Estimates, from a fitted model

# ML-estimated fundamental gap [eV]; ML-estimated formation enthalpy [eV/atom]; ML-estimated atomic volume [Å³]; ML-estimated bulk modulus [GPa]
ZnTe$_{0.27}$Se$_{0.73}$: 2.3 -0.78 24.0 62
Cs$_3$Nb$_9$(HfO$_8$)$_4$: 3.6 -3.05 15.28 91
KYO$_2$: 6.1 -3.09 15.93 85
EuCoCuS3: 1.0 -1.15 18.78 72
K$_2$CdGe$_3$Te$_8$: 1.1 -0.43 34.2 16.6
Gd$_4$NaNb$_5$O$_{18}$Sr$_2$: 3.0 -3.26 13.19 153
Zn$_{0.7}$Cu$_{0.3}$O: 2.2 -1.48 11.02 130
KZn4In5Te12: 1.5 -0.52 32.7 25.5
Bi2O0.7S2.3: 0.9 -0.56 22.8 56
Sn0.6Pb1.4OF2: 3.2 -1.93 18.39 33.4
SnZr$_{0.8}$Ti$_{0.2}$Se$_3$: 0.9 -1.03 25.5 31.6
Na$_2$TiSO$_6$: 3.5 -2.32 12.38 59
Be$_{0.3}$Zn$_{0.7}$GaFeO$_4$: 2.4 -2.04 10.30 193
Ir0.603Pd0.067Se2: 0.59 -0.36 20.4 78
Ga3Fe5O12: 2.1 -1.90 10.47 190
ErSbO$_3$: 3.3 -2.73 16.02 67
Ca$_2$Co$_3$O$_5$: 2.2 -2.05 11.48 125
KHoZnS$_3$: 3.3 -1.76 24.2 36.7
TlAgS2: 1.3 -0.19 25.0 45.5
Rb$_2$CaSb$_2$Se$_5$: 1.5 -1.01 31.7 22.8
Cs$_4$Li$_2$Sn$_2$Pd$_2$S$_9$: 1.9 -1.02 28.2 20.8
Ag$_{1.8}$Al$_{0.2}$ZrF$_2$Se$_2$O$_6$: 3.3 -1.76 14.11 45.2
monoclinic Cs$_3$InTe$_3$ (P2$_1$/c): 2.4 -1.08 47.0 12.2
TlAg2TeSe6: 1.2 -0.11 26.4 28.5